At the ML-r2SCAN+rVV10 level, a (11-1)-oriented surface of SnSiS3 in C2/m shows a surface energy γ of 0.18 J/m2.
According to ML-r2SCAN+rVV10, a (02-21)-oriented surface of FrGeCl3 in R3m has a surface energy γ of 0.21 J/m2.
According to ML-r2SCAN, the (11-21) surface of ScCo6Ga2Sn4 in P6/mmm has a surface energy γ of 1.36 J/m2.
At the ML-r2SCAN level, the (10-12) surface of SrTi11Co24W3 in P321 shows a surface energy γ of 2.34 J/m2.
At the ML-r2SCAN level, a (100)-oriented surface of CsBiMo2O8 in P2_1/c shows a surface energy γ of 0.21 J/m2.
According to ML-r2SCAN, a (111)-oriented surface of SrY4GeN4 in P4/nmm has a surface energy γ of 0.96 J/m2.
According to ML-r2SCAN, a (211)-oriented surface of NiGaGe2P4 in I-42m has a surface energy γ of 0.81 J/m2.
According to ML-r2SCAN, a (011)-oriented surface of BiScO3 in Cmcm has a surface energy γ of 0.69 J/m2.